Neither calculated nor measured, every value below is a machine-learned model's estimate of what the named method would find. Some random noise has been added.

Our ML-r2SCAN+rVV10 estimate of the relaxed separation energy per unit area for a film of Co(0001) on Al-ended LiAlO2(101) with N at 0.38 monolayer coverage at the interface (remark: this method failed a lab check: a work of adhesion's change between two substrates) is 1.1 J/m^2.
Result for a layer of Co(0001) on a substrate of TiC(110) with S at 7.6 atoms per nm² sandwiched between them (remark: not checked against measurements), ML-DFT-r2SCAN level, relaxed work of separation (cost per unit area of detaching the film, with the impurity on the more favourable face): 2.2 J/m^2.
The ML-DFT-r2SCAN relaxed work of separation (impurity left on the energetically preferred surface) for a layer of K(110) on a substrate of TiN(110) with 5.3 C atoms per square nanometre sandwiched between them (remark: not checked against measurements) is 1.08 J/m^2.
Turning to the Ta(110)/Ti2N(111) interface after the addition of an amount of O equivalent to 0.75 ML (remark: this method has passed no lab check, and failed one on pairs that react), the ML-r2SCAN+rVV10 relaxed film-substrate work of separation amounts to 2.2 J/m^2.
For the Al(111)/TaSi2(11-21) boundary decorated with Cl at 3.5 atoms per nm² (remark: not checked against measurements), the ML-DFT-r2SCAN relaxed work of separation (impurity left on the energetically preferred surface) is 0.9 J/m^2.
In this work, the relaxed separation work (lower of the values for leaving the impurity on the film or on the substrate) for the Pt(111)-on-PtCoO2(01-12) interface carrying Mg impurities at 5.8e14 cm⁻² (remark: this method has passed no lab check, and failed one on pairs that react) at the ML-r2SCAN+rVV10 level is 2.3 J/m^2.
ML-r2SCAN+rVV10 predicts the work of separation after relaxation for the Ru(0001)/RuO2(110) stack with 11.9 H atoms per square nanometre between the layers (remark: this method has passed no lab check, and failed one on pairs that react) to be 1.18 J/m^2.
With ML-DFT-r2SCAN, the relaxed interfacial work of separation for the Mg(0001)-on-Sc2O3(110) interface carrying 5.1 atoms of C per square nanometre (remark: not checked against measurements) is 0.6 J/m^2.
For the relaxed film-substrate work of separation for NiAl(110) on Y-ended YB2(11-21) with N at a coverage of 0.54 ML between them (remark: not checked against measurements), the ML-DFT-r2SCAN value is 0.83 J/m^2.
The ML-DFT-r2SCAN relaxed separation work (lower of the values for leaving the impurity on the film or on the substrate) for a film of Pt(111) on O-ended PtCoO2(0001) with 6.3 Cl atoms per square nanometre at the interface (remark: not checked against measurements) is 0.0 J/m^2.
